Rough figures, taken from calculations and perturbed at random.

Our approximate r2SCAN estimate of the E(solute at interface) − E(solute in bulk In₀.₂₅Ga₀.₇₅As) for Mg substituting for Ga or In at the In₀.₂₅Ga₀.₇₅As/GaAs(001) interface (0.78 × 10¹⁴ atoms per square centimeter) is about 0.11 eV.
Within approximate r2SCAN, the upper bound on the 3D migration barrier for V_N-mediated As_N diffusion in silicon nitride (Si₃N₄) (P6₃/m, No. 176, β-phase, charge state +1) comes to 5.0 eV.
Within the approximate HSE06 approximation, the binding energy E_b for E_F at midgap (> 0 is attractive) for the Au_Si-In_Si associate in silicon (Si) takes the value about 1.03 eV.
With the approximate r2SCAN (VASP, unrelaxed, k points: 2, spin: False) functional, the dopant segregation energy referenced to the bulk for the B-for-Si substitution in layer 1 of a-Co₀.₅₀Si₀.₅₀/Si interface sample 4 (site 3, NN: 3 Co + 2 Si) works out to about -0.7 eV.
With approximate r2SCAN+rVV10, the work per unit area to rigidly separate the interface for monolayer PtSe₂ supported on Ca₂N (remark: the sheet didn't stay whole) is about 1.76 J/m^2.
With the approximate r2SCAN functional, the minimum computed energy of the pair at 4.91 Å relative to the pair at its shortest separation (total charge -1) for Ca on Zr's site next to F on O's site in monoclinic ZrO2 (P21/c) works out to about 0.47 eV.
This section concerns the MgS (100)/cubic ZrO₂ (111) heterojunction, whose VBM of MgS relative to ZrO₂ in approximate r2SCAN+rVV10 with HSE06 band edges is 2.13 eV.
Using approximate HSE06, we find that the binding energy E_b for neutral pair from neutral constituents (> 0 is attractive) for the C_O-Zr_Ga associate in β-gallium oxide (C2/m, No. 12) is 0.26 eV.
For P_Ge or P_Si at the Si₀.₅Ge₀.₅/Ge(001) heterointerface (1.55 × 10¹⁴ atoms per square centimeter) (remark: the alloy is an ordered stand-in), approximate HSE06 gives the segregation energy from bulk Ge as about -0.2 eV.
According to approximate r2SCAN, the upper limit on E_mig for (1 0 0) in-plane diffusion for Beᵢ migration in disilicon dinitride oxide (Si₂N₂O) (Cmc2₁, No. 36, orthorhombic, charge state +2) equals 2.10 eV.
Approximate r2SCAN 3D migration barrier for Hᵢ migration in nickel disilicide (NiSi₂) (Fm3̄m, No. 225, fluorite-type) (remark: The final single points moved r2SCAN's barrier by +0.24 eV, so it depends on the k-points, or on which electronic state a run finds): 0.68 eV.
If approximate r2SCAN is used for V_Hf-mediated Si_Hf diffusion in hafnium oxide (HfO₂) (Pca2₁, No. 29, polar orthorhombic, charge state -4), the resulting upper limit on E_mig for (0 1 0) in-plane diffusion is about 3.87 eV.
The (3-/7-) level relative to the valence band maximum obtained with approximate r2SCAN for C on Si's site next to O on N's site in beta-Si3N4 (P63/m) (remark: some electrons of C_Si–O_N(-3) may be the host's own; C_Si–O_N(-7) can rearrange into a lower defect; the host may rearrange around C_Si–O_N(-7); C_Si–O_N(-7) may not be converged; some electrons of C_Si–O_N(-7) may be the host's own) is about 4.54 eV.
[approximate r2SCAN] The 3D migration barrier for Cᵢ migration in indium oxide (In₂O₃) (Ia3̄, No. 206, bixbyite, charge state +4) is 1.4 eV.
Approximate r2SCAN | the N_O-V_O associate in hexagonal germanium dioxide (remark: N_O–v_O(+2) has rearranged away from the named sites; a lower state of N_O–v_O(+2) may be missing) | binding energy E_b for N_O× + V_O•• -> (N_O–V_O)•• (> 0 is attractive) | 0.6 eV
